Machine-learned estimates follow: all values approximate what the named method would give, and none is a calculation or measurement. Some random noise has been added.

Based on estimated r²SCAN, the work of adhesion (energy per area to part the interface into relaxed surfaces, leaving the impurity where the energy is lower) for the interface between Ag(111) and Ti-terminated Ti₅Si₃(0001) containing a sheet density of 1.3e15 O atoms per cm² (remark: not checked against measurements) is estimated at 0.4 J m-2.
In estimated HSE06, the binding energy of the complex (positive means attraction) for neutral defects associated with an iron–lithium defect pair (Fe_Sn–Li_i) in α-tin(II) oxide (P4/nmm, tetragonal) is about 1.4 eV.
Estimated HSE06 | W_i-Ni_i in tetragonal SrTiO3 (I4/mcm) | binding energy Eb for neutral defects (positive means attraction) | about 0.94 eV
The estimated r²SCAN result for the segregation energy (negative when the best interface site is more stable than a site inside the semiconductor) of the F_i defect at the buried interface of Ni₃Ge (Cu3Au type)-covered Si(110) (remark: an idealized interface) is -0.88 eV.
The estimated r²SCAN prediction for the segregation energy (energy change on moving the dopant from inside the semiconductor to its most stable interface site) of the Pt (fcc)/Si(110) heterointerface hosting Cl at an interstitial site (remark: an idealized interface) is about -4.65 eV.
Here the interstitial trapping energy for the Cu_i defect trapped by the dopant-decorated vacancy B2V in diamond cubic Si (Fd$\bar{3}$m) (remark: all defects neutral) is given by estimated HSE06 as about 3.0 eV.
Note on the (Ru_Ge–Cr_Ge) defect complex in zinc-blende Si0.5Ge0.5 (F-43m, chemically ordered alloy): pair binding energy for neutral defects (positive = bound) with estimated HSE06 is about 0.3 eV.
The estimated r2SCAN+rVV10 relaxed interfacial work of separation for TiC(001) covered first with O at a coverage of 1.17 ML and then with Mg(0001) (remark: this method has passed no lab check, and failed one on pairs that react) is 0.4 J m-2.
In this work, the minimum segregation energy (interface minus semiconductor interior, at the most favourable site) for an interstitial Zn atom at the interface of Ge(111) with an overlayer of NiGe (MnP type) (remark: an idealized interface) at the estimated r²SCAN level is about -2.0 eV.
Note on a single B atom replacing Si at the junction of ScGe (CrB type) and SiGe(001) (remark: an idealized interface): segregation energy (negative when the best interface site is more stable than a site inside the semiconductor) with estimated r²SCAN is -0.9 eV.
Estimated HSE06 | a H_i-As_Ti pair in rutile (TiO2) | association energy (neutral pair from neutral constituents, energy cost of separating the pair) | 1.01 eV
If estimated HSE06 is used for the (Cr$_{\mathrm{i}}$–Mn$_{\mathrm{i}}$) defect complex in θ-Al$_2$O$_3$, the resulting association energy (positive if bound) for neutral pair from neutral constituents is about 2.85 eV.
Estimated HSE06 predicts the vacancy-dopant cluster binding energy (amount by which the neutral cluster lies below all its isolated neutral parts) for a vacancy whose nearest neighbours include two Be and two B in diamond-cubic Ge (Fd-3m) to be 1.3 eV.
The value we adopt for the estimated HSE06 complex binding energy (energy cost of separating the pair) for neutral defects of the (La_Zn–S_i) defect complex in wurtzite ZnO is 2.2 eV.
Here the interfacial work of separation (both surfaces relaxed, impurity retained by the one that binds it more strongly) for CuPd(110) on RuO₂(100) with 9.3 atoms of H per square nanometre where the two meet (remark: this method has passed no lab check, and failed one on pairs that react) is given by estimated r2SCAN+rVV10 as 1.4 J m-2.
We consider single-layer MoS₂ containing the Sc adatom and a single Ti adatom as nearest neighbours, for which the estimated HSE06 pair binding energy (energy of the isolated neutral defects minus that of the neutral pair) is 1.31 eV.
